Machine-learning estimates, not calculations

[estimated r2SCAN+rVV10] cubic K(100)/cubic YH₂(110): interfacial work of separation = 0.64 J/m²
[estimated r2SCAN+rVV10] Aea2 Si2CN4(100) on I4/mmm Ca4Bi2O(001): interfacial work of separation = 0.94 J/m²
[estimated r2SCAN+rVV10] cubic LiI(110)/hexagonal LaSeF(0001): interfacial work of separation = 0.55 J/m²
[estimated r2SCAN+rVV10] hexagonal YSi₂(10-10)/orthorhombic AgCu₂PS₄(010) (remark: this method failed a lab check: work of separation): interfacial work of separation = 0.69 J/m²
[estimated r2SCAN+rVV10] hexagonal BaAgSb(10-10)/cubic K₂SnCl₆(110): interfacial work of separation = 1.05 J/m²
[estimated r2SCAN+rVV10] cubic V₃Si(111)/cubic BAs(111)A (remark: this method failed a lab check: work of separation): interfacial work of separation = 4.29 J/m²
[estimated r2SCAN+rVV10] Nb(110) on top of Si₃N₄(0001) (α-silicon nitride structure) (remark: this method failed its lab check): interfacial work of separation = 2.99 J/m²
[estimated r2SCAN+rVV10] hexagonal Na₃As(0001)/cubic TiPtGe(100): interfacial work of separation = 1.13 J/m²
[estimated r2SCAN+rVV10] R-3m RbTmS2(10-14) on R3m BaTiO3(11-20): interfacial work of separation = 0.85 J/m²
[estimated r2SCAN+rVV10] trigonal Ni₂In₃(0001)/cubic Ca(110): interfacial work of separation = 2.02 J/m²
[estimated r2SCAN+rVV10] orthorhombic Pd₃S(001)/cubic RhSi(110): interfacial work of separation = 2.73 J/m²
[estimated r2SCAN+rVV10] Fdd2 Sr3As4(110) on I-4 ZnIn2Se4(100): interfacial work of separation = 0.94 J/m²
[estimated r2SCAN+rVV10] cubic TmTl(110)/hexagonal CoSn(20-21): interfacial work of separation = 2.21 J/m²
[estimated r2SCAN+rVV10] Fddd TiSi2(001) on Immm V3B4(112): interfacial work of separation = 3.9 J/m²
[estimated r2SCAN+rVV10] Pm-3m YB6(111) on I4/mcm Nb5Si3(110): interfacial work of separation = 3.09 J/m²
[estimated r2SCAN+rVV10] hexagonal ThNi₂(10-10)/hexagonal Nb₃Se₄(10-10): interfacial work of separation = 2.04 J/m²